Estimates, from a fitted model

Columns: ML-estimated room-temperature thermal conductivity [W m⁻¹ K⁻¹]; ML-estimated volume per atom [Å³]; ML-estimated enthalpy of formation from the elements [eV per atom]; ML-estimated bulk modulus [GPa]
Cr3Ni3Sb4, 6.2 17.20 -0.20 110
SmNiSb, 2.80 21.8 -1.0 90
KCdAs, 2.52 27.7 -0.50 31
As2CrO7Rb, 2.77 14.26 -1.8 55
HgSnAs2, 2.86 27.5 -0.03 60
GaSr2.94Sb3Cu0.06 (P21/c), 1.05 33.1 -0.9 37
EuCa2Bi2, 2.39 34.9 -1.1 33
CaYAl3O7, 3.63 12.76 -3.6 120
SrMg(GeO3)2, 3.83 12.48 -2.6 100
lithium aluminum disulfide, 10.4 19.69 -1.5 50
Zr0.9139Hf0.0381B2, 113 10.17 -1.1 240
CrNi0.4H0.6Sn, 5.6 13.88 -0.09 100
Mg0.7Sr0.3F2, 3.73 12.95 -4.0 75
SiMnSe, 6.6 19.32 -0.54 49
Au2S4O11, 2.59 15.29 -1.0 17
CsScW2O8, 2.21 18.82 -2.6 34
Mg2Ge0.23Si0.77, 4.04 21.4 -0.26 55
Mn2VS4 (C2/m), 1.84 18.11 -1.0 62
Yb0.03Sc0.97BO3, 19.1 10.14 -3.4 170
Ba3La4Te9, 0.89 37.6 -1.9 36
Zn2Si, 8.5 17.36 -0.06 77
NdAg3Br6, 0.264 28.4 -1.2 26
CrSiSe3, 1.96 22.0 -0.63 42
LiTl2Cd2I7, 0.257 37.7 -0.79 14
Na2Sb4Pd3O14, 4.41 12.04 -1.4 140
Co2O3, 17.2 8.95 -1.3 240
silver hexafluorophosphate, 0.84 13.82 -2.4 21
Ba0.01Ca0.99Mg2Sb2, 4.34 28.6 -0.8 40
K5SiBi3, 0.84 37.5 -0.45 18
RbNa0.8K0.2Se, 0.94 32.2 -1.3 21
CsPdSb, 5.4 34.9 -0.53 26
KGdSeS, 2.38 27.9 -2.1 42